Calculated results with some random noise added

formula  space group  system  method  remark  result
monoclinic HfO2  P21/c  V_O defect next to Ti on the Hf sublattice  approximate HSE06  -  complex binding energy for total charge +1 0.99 eV
HfZrO4  Pc  magnesium in place of one hafnium atom next to yttrium on the hafnium site, an ordered alloy  approximate HSE06  Mg_Hf–Y_Hf(-3) can rearrange into a lower defect; Mg_Hf–Y_Hf can rearrange into a lower defect  pair binding energy for a Fermi level at mid-gap -0.28 eV
diamond cubic Si  Fd-3m  Sb_Si substitution beside substitutional P on the Si sublattice  approximate HSE06  -  complex binding energy for total charge +2 -0.84 eV
θ-Al2O3  C2/m  nearest-neighbor pair of Mg replacing an Al atom and substitutional Mg on the Al sublattice  approximate HSE06  -  binding energy (positive if they attract) (Fermi level at the conduction band's bottom) -0.3 eV
4H-SiC  -  B on C's site next to a vacancy of Si  approximate HSE06  B_C–v_Si(-1) can rearrange into a lower defect; B_C–v_Si can rearrange into a lower defect; v_Si can rearrange into a lower defect  defect-pair binding energy for B_C(-1) + v_Si(0) → B_C–v_Si(-1) 1.86 eV
α-quartz SiO2  -  Hf on Si's site next to interstitial K  approximate HSE06  the host may rearrange around Hf_Si–K_i(-1); the host may rearrange around K_i(-1)  binding energy evaluated at the conduction band's bottom 0.66 eV
HfSiO4  I41/amd  P_Si-V_Hf pair  approximate HSE06  the host may rearrange around P_Si–v_Hf(+2); P_Si–v_Hf can rearrange into a lower defect; the host may rearrange around v_Hf(+2)  binding energy (positive if they attract) (Fermi level at the valence band's top) -0.39 eV
wurtzite GaN  -  nearest-neighbour pair of Sn occupying one Ga site and a single Ga vacancy  approximate HSE06  -  complex binding energy with E_F at the valence band's top -0.28 eV
bixbyite In2O3  -  Zn occupying one In site next to Ti substituting for In  approximate HSE06  the host may rearrange around Ti_In–Zn_In(+2); the host may rearrange around Zn_In(+1)  binding energy (Fermi level at the host's own trapped hole's level) 0.03 eV